Estimates, from a fitted model

For each compound: ML-estimated band gap [electron-volts]; ML-estimated enthalpy of formation [eV/atom]; ML-estimated bulk modulus B [gigapascals]; ML-estimated melting point [K]; ML-estimated highest optical phonon frequency [cm⁻¹]
La2Zr2O5S1.94Se0.06: 3.07 -3.45 120 2200 636
Sn0.43In0.57Bi2Te4: 0.25 -0.26 36.1 840 147
Sc0.5Ni0.5F2: 4.75 -3.29 95 1400 569
SnAg2Al2S6: 2.37 -0.80 38.6 1100 486
Li2SiPbS4: 2.65 -1.06 46.3 1200 543
Cu1.95ZnGe0.37Sn0.64Se4: 1.08 -0.47 63 1100 257
Ba0.98Sr0.02HgO2: 3.39 -1.82 50 1400 677
SrAlSi0.2Sb0.8: 0.74 -0.67 42.4 1400 421
Fe0.4Co0.6Se (P4/nmm): 0.72 -0.34 36.9 1100 281
Eu2VNiO6: 1.43 -2.80 173 1900 677
Y2KCsSe4: 3.09 -2.00 39.2 1700 204
CuH4O8Cl2: 3.39 -0.46 22.9 450 2809
LaP5Sn3 (No. 19): 0.59 -0.51 61 1100 346
BaBi4O7: 2.64 -1.56 43.6 1200 631
CuY3SiS7: 2.59 -1.76 75 1500 549
TiBr1.85I0.15 (No. 164): 2.06 -1.37 18.2 1100 298
MnScKTe2Se: 1.16 -1.26 29.5 1300 254
In2Si0.04Ge1.96Pb2O9: 3.30 -1.74 85 1400 849
ReRb2I6: 1.49 -0.83 13.1 830 193
Zn(SbS3)2: 1.77 -0.36 31.2 810 403
Y0.85La0.15TaS4: 1.50 -1.60 64 1600 412
CdBi2Rb4Cl12: 3.14 -1.62 19.5 830 283
CsTa3(TeO6)2: 3.88 -2.38 76 1500 947
ZnTeOsOF8: 2.44 -2.02 32.7 750 815